Machine-learning estimates, not calculations

## cubic HfC(100) with a fcc Ni(111) overlayer
estimated r2SCAN+rVV10 results
work of separation: 2.8 J m-2